rubidium hexafluorotitanate(IV) in P-3m1, #164; ML-r²SCAN; wavenumber of the most intense infrared band 544 1/cm
MgTlFePtO6 in R3; ML-r²SCAN; wavenumber of the most intense infrared band 489 1/cm